Estimates from a network trained on simulations for possibly hypothetical materials (not first-principles results).

Ba3BiYS6 (Pm) (at 300 K) was studied in ML-r2SCAN+rVV10, where its mode-heat-capacity-weighted average anharmonic linewidth as a percentage of frequency equals 2.81.
Tm5Mg9Ga4Au2O12 (F-43m) was studied in ML-r2SCAN meta-GGA, where its ħω_p (intraband, unscreened) equals 2.28 eV.
Within ML-r2SCAN+rVV10, Tl3Hg3BrCl2F6 (R-3m) is found to have a volumetric mass density of 7.82 g/cm^3.
Within ML-r2SCAN meta-GGA, Ca2AcTaAs8 (I4mm) is found to have a cohesion energy calculated with SO coupling of 3.95 eV/atom.
CdFe2Bi4Rh2O13 (Pbam) was studied in ML-r2SCAN+U, where its single-crystal elastic constant C13 equals 75 GPa.
Within ML-r2SCAN meta-GGA, LuPd2Si2 (I4/mmm) is found to have a single-crystal elastic constant C13 of 125 GPa.
Within ML-r2SCAN meta-GGA, TiNiSeZn (I-4m2) is found to have a reflectance at 550 nm of 47.5 %.
Within ML-r2SCAN meta-GGA, Ag2MgSnSe4 (I-4) is found to have a maximum longitudinal piezoelectric strain coefficient of 9.4 pC/N.
LaCuGe5 (P4/mmm) was studied in ML-r2SCAN meta-GGA, where its universal elastic anisotropy (A_U) equals 1.10.
ordered Sr0.25Ca0.75Co2 (R3m) was studied in ML-r2SCAN meta-GGA, where its ν equals 0.346.
La2RhPtGa4 (Amm2) was studied in ML-r2SCAN meta-GGA, where its Debye temperature θ_D equals 219 K.
CsInBr4F4 (P4/mmm) was studied in ML-r2SCAN+rVV10 shifted to the HSE06 gap, where its n_c(589 nm) equals 2.05.